{"compound": "tetragonal Hg2BeZnSe4", "space_group": "#111", "system": "temperature: 300", "method": "ML-r2SCAN+rVV10", "mean κ_lat at 300 K with no phonon–isotope scattering (r2SCAN phonon BTE) [W m-1 K-1]": 1.17}